Machine-learned estimates follow: all values approximate what the named method would give, and none is a calculation or measurement. Some random noise has been added.

The ML-predicted HSE06 functional places the binding energy (energy released when two neutral defects form a neutral pair) for a substitutional Ni atom in the first coordination shell of Li occupying one Si site in silicon at about 1.09 eV.
When the ScGa3/Si(110) interface with a single N atom replacing Si (remark: an idealized interface) is treated with ML-predicted r2SCAN, the interface segregation energy (lowest-energy interface site minus semiconductor bulk site) is -2.5 eV.
Our ML-predicted r2SCAN estimate of the relaxed separation work for the NiAl(110)/orthorhombic perovskite-type LaScO3(100) junction incorporating Mg at an areal density of 6.6 nm^-2 (remark: not checked against measurements) is 0.89 J/m².
With exchange and correlation described by ML-predicted r2SCAN, the best-site segregation energy for an extra B atom between lattice sites at the interface of Zn on Si(110) (remark: an idealized interface) is -2.6 eV.
The ML-predicted HSE06 trap binding energy (last interstitial only, all species neutral, positive if trapped) for the Al interstitial held at a cluster of one Sb substituted next to a vacancy in Si is about 5.24 eV.
In ML-predicted HSE06, the pair stabilization energy (energy saved by combining two neutral defects into a neutral complex) associated with an extra N atom between lattice sites immediately neighbouring one Ag atom in place of a host Ge atom in Ge (Fd-3m) is about 1.3 eV.
In this work, the relaxed work of adhesion for the NiAl(110)/Ti5Si3(10-10) (Mn5Si3 structure) stack with an amount of N equivalent to 0.75 ML between the layers (remark: this method has passed no lab check, and failed one on pairs that react) at the ML-predicted r2SCAN+rVV10 level is 2.0 J/m2.
With exchange and correlation described by ML-predicted HSE06, the binding energy (drop in energy from two distant neutral defects to one neutral pair) for the nearest-neighbour pair of P substituting for Ti and interstitial W in TiO2 (P42/mnm) is about 1.63 eV.
[ML-predicted HSE06] The defect-defect binding energy for the 1NN complex of a single Al interstitial with the Ag_i defect in rutile GeO2 (remark: all defects neutral) is 0.09 eV.
Modelling a substitutional Si atom adjacent to the Cl-on-Ge substitution in Ge (Fd-3m) with ML-predicted HSE06, one finds that the pair binding strength (energy by which the neutral pair lies below its separate neutral constituents) is about 0.1 eV.
With the ML-predicted r2SCAN+rVV10 functional, the separation energy per unit area (after relaxation, impurity kept on the side that minimizes the energy) for Au(111)/HfN(110) (rock salt structure) with an amount of B equivalent to 0.35 ML between film and substrate (remark: this method has passed no lab check, and failed one on pairs that react) works out to about 3.3 J/m².
Estimated work of separation (relaxed separated slabs minus the joined interface, per unit area, with the impurity on its preferred side) for Re(0001) in contact with ZnO(10-10) (wurtzite structure) across an interface containing a sheet density of 7.0e14 S atoms per cm² (remark: this method failed a lab check: a work of adhesion's change between two substrates) (ML-predicted r2SCAN+rVV10): 0.7 J/m2.
For the segregation energy of Sb on the Si sublattice at the junction of amorphous Ho2Si2O7 and Si(001) (remark: an idealized interface; a learned potential made the glass), ML-predicted r2SCAN yields about -0.72 eV.
